Sc8MoSi7O28 (space group Cm) by ML-r²SCAN shifted to the HSE06 gap => refractive index at long wavelengths 1.9